# Surrogate-model predictions for real and hypothetical materials (not simulated directly)

Q: What does ML-r²SCAN+rVV10 give for a neutral vacant Se site (Va_Se) in BaSrTiSe4 (Cc) (μ_Se at the Se-rich limit)?
A: The formation energy E_f is 3.66 eV.

Q: What does ML-r²SCAN+rVV10 with HSE06 band edges give for monolayer SnS on Re(0001) (remark: this method failed a lab check)?
A: The n-type SBH is 0.91 eV.

Q: What does ML-r2SCAN give for AlSi2 (C2/m)?
A: The bulk modulus B_0 is 82 GPa.

Q: What does ML-r2SCAN give for the (001) surface of Ce3MnSi6Ni27Pd2 (I41/amd)?
A: The E_surf is 2.02 J/m².

Task: estimate the ML-r²SCAN with HSE06's shift result for amorphous GeSbSeS (atomic ratio Ge:Sb:Se:S = 43:14:8:35) (remark: a learned potential made the glass; this method failed a lab check).
Answer: predicted Tauc band gap 0.68 eV

Task: estimate the ML-r²SCAN+rVV10 result for BOF (Pnma).
Answer: hole effective mass m_p* 4.1 m_0

Task: estimate the ML-r2SCAN result for Ba2CoF6 (Cmce).
Answer: hole effective mass m_p* 39 m_0

Task: estimate the ML-r2SCAN result for TaSi2AsP3(101) (Pnma).
Answer: ΔE_CH3* (r2SCAN) 0.18 eV